{"formula": "Ni2BeGe2", "sg": "P-3m1", "xc": "ML-r²SCAN", "resistivity at 300 K [μΩ cm]": 9.6}
{"formula": "Sc3Ti3Si2B8", "sg": "R3", "xc": "ML-r²SCAN", "resistivity at 300 K [μΩ cm]": 20.8}
{"formula": "Ti3BaB5", "sg": "P-62m", "xc": "ML-GGA-PBEsol", "resistivity at 300 K [μΩ cm]": 20.9}
{"formula": "CuNiSe3", "sg": "Pmmm", "xc": "ML-GGA-PBEsol", "resistivity at 300 K [μΩ cm]": 42.6}
{"formula": "PtMg", "sg": "P2_13", "xc": "ML-r²SCAN", "resistivity at 300 K [μΩ cm]": 12.8}
{"formula": "GaPd2", "sg": "I4/mmm", "xc": "ML-GGA-PBEsol", "resistivity at 300 K [μΩ cm]": 5.9}
{"formula": "LaCo4B", "sg": "P6/mmm", "xc": "ML-r²SCAN", "resistivity at 300 K [μΩ cm]": 40.1}
{"formula": "Ti10Se19", "sg": "P-3m1", "xc": "ML-PBEsol+SOC", "resistivity at 300 K [μΩ cm]": 115}
{"formula": "GaTi2O3", "sg": "Immm", "xc": "ML-r²SCAN", "resistivity at 300 K [μΩ cm]": 51}
{"formula": "Sc9Ni3Te4O8", "sg": "Amm2", "xc": "ML-r²SCAN", "resistivity at 300 K [μΩ cm]": 61}
{"formula": "MnCu2Zn", "sg": "Fm-3m", "xc": "ML-r²SCAN", "resistivity at 300 K [μΩ cm]": 6.8}
{"formula": "Y2Sc2Ga", "sg": "P4/mbm", "xc": "ML-r²SCAN", "resistivity at 300 K [μΩ cm]": 136}
{"formula": "Ca4GaN3", "sg": "Pm-3m", "xc": "ML-r²SCAN", "resistivity at 300 K [μΩ cm]": 51}
{"formula": "BaSi3", "sg": "P6_3/mmc", "xc": "ML-PBEsol+SOC", "resistivity at 300 K [μΩ cm]": 24.6}
{"formula": "Hf4Th6C7Se4", "sg": "C2/m", "xc": "ML-GGA-PBEsol", "resistivity at 300 K [μΩ cm]": 38.8}
{"formula": "Sr14La3Mg21Ga10Pt8", "sg": "Ima2", "xc": "ML-GGA-PBEsol", "resistivity at 300 K [μΩ cm]": 80}
{"formula": "TiTaB2", "sg": "Amm2", "xc": "ML-GGA-PBEsol", "resistivity at 300 K [μΩ cm]": 11.1}
{"formula": "ZnGa", "sg": "Pnma", "xc": "ML-r²SCAN", "resistivity at 300 K [μΩ cm]": 9.3}
{"formula": "La2Re3Si3Pt4", "sg": "P-6m2", "xc": "ML-r²SCAN", "resistivity at 300 K [μΩ cm]": 80}
{"formula": "Ca4BN2", "sg": "Cmcm", "xc": "ML-r²SCAN", "resistivity at 300 K [μΩ cm]": 47}
{"formula": "SmCuZnAl2", "sg": "I4mm", "xc": "ML-r²SCAN", "resistivity at 300 K [μΩ cm]": 11.1}
{"formula": "Zr8Si15", "sg": "P2_1/m", "xc": "ML-r²SCAN", "resistivity at 300 K [μΩ cm]": 37.3}
{"formula": "Ti12Al4C3N", "sg": "F-43m", "xc": "ML-GGA-PBEsol", "resistivity at 300 K [μΩ cm]": 115}
{"formula": "W2N", "sg": "P6_3/mmc", "xc": "ML-PBEsol+SOC", "resistivity at 300 K [μΩ cm]": 21.5}